Machine-learning estimates for possibly hypothetical materials (not simulated directly):

| crystal | symmetry | method | predicted band gap [eV] |
|---|---|---|---|
| monoclinic Mg3TlPt2S4 | C2, monoclinic | ML-HSE06 | 0.48 |
| orthorhombic LiAgSb2F12 | P212121, orthorhombic | ML-HSE06 | 4.22 |